Approximate values from a learned model:

At the ML model of a dielectric-dependent hybrid + SOC level, BaSnO$_{3}$/PbSn$_{0.5}$Hf$_{0.5}$O$_{3}$, strained to La$_{0.5}$Y$_{0.5}$ScO$_{3}$ (001) (remark: this method failed a lab check) shows a valence band discontinuity ΔE$_{v}$ (positive if higher in the first layer) of -1.23 eV.
According to ML-r²SCAN, monoclinic barium bismuth ruthenium oxide (Ba$_{7}$BiRu$_{16}$O$_{48}$) (P2$_{1}$) has an ε(0) of 22.4.
According to ML-r²SCAN, amorphous Zr oxynitride with 39% N (remark: a learned potential made the glass) has a low-frequency dielectric constant of 28.9.
According to ML-r2SCAN+rVV10, the (331) face of cubic Nb$_{3}$W intermetallic (Fm$\bar{3}$m) has an E$_{vac}$ − E$_{F}$ of 4.22 eV.
According to ML-r2SCAN with hybrid band edges, amorphous Sc0.8Si0.2O1.6 on 4H-SiC (remark: a learned potential made the glass; this method failed a lab check) has a conduction band discontinuity ΔE$_{c}$ (positive if higher in the insulator) of 1.13 eV.
At the ML-r2SCAN+rVV10 on a learned potential's paths level, sulfur vacancy migration in monoclinic Ge$_{2}$SiS$_{6}$ (C2/c) (ion charge: -2, path: the easiest) shows a barrier height for migration of 0.85 eV.
At the ML-HSE06 level, tetragonal barium manganese tin oxide (Ba$_{4}$Mn$_{2}$Sn$_{2}$O$_{11}$) (P4$_{2}$/mmc) shows a predicted band gap of 1.76 eV.
According to ML-optB86b-vdW, trigonal cerium yttrium telluride (Ce$_{2}$Y$_{5}$Te$_{4}$) (P3) has an E$_{f}$ of -1.06 eV atom⁻¹.